Values estimated by a neural network for possibly hypothetical materials (not simulated directly).

ML-hybrid DFT (HSE06) run on Y2MgS4 (100) [Fd-3m], from the bulk band edges finished: electron affinity χ = 3.76 eV
ML-DFT (r2SCAN) run on Cd5ZnO6 (10-1) [C2/m], from the bulk band edges finished: electron affinity χ = 4.72 eV
ML-DFT (r2SCAN) run on CdO (10-10) [P6_3/m], from the bulk band edges finished: electron affinity χ = 5.25 eV
ML-r2SCAN+U run on Mg4Ni2TeWO12 (001) [C2], from the bulk band edges finished: electron affinity χ = 3.38 eV
ML-hybrid DFT (HSE06) run on Zr2WN4 (21-30) [P6_3/m], from the bulk band edges finished: electron affinity χ = 3.02 eV
ML-DFT (r2SCAN) run on SrSnSiS4 (011) [P2_1/m], from the bulk band edges finished: electron affinity χ = 3.13 eV
ML-hybrid DFT (HSE06) run on Y2MgO4 (311) [C2/m], from the bulk band edges finished: electron affinity χ = 0.99 eV
ML-hybrid DFT (HSE06) run on In2O3 [P1], (011) surface, from the bulk band edges finished: electron affinity χ = 4.95 eV
ML-hybrid DFT (HSE06) run on La2O2(CN2) [P6_3/mmc], (10-11) facet, from the bulk band edges finished: electron affinity χ = 0.99 eV
ML-DFT (r2SCAN) run on NaH2AsO3 (100) [Pna2_1], from the bulk band edges finished: electron affinity χ = 1.07 eV
ML-hybrid DFT (HSE06) run on Na3OsH7 (100) [P4_2/mnm], from the bulk band edges finished: electron affinity χ = 1.10 eV
ML-r2SCAN+rVV10 run on MgCd4S5 (110) [I-4], from the bulk band edges finished: electron affinity χ = 4.47 eV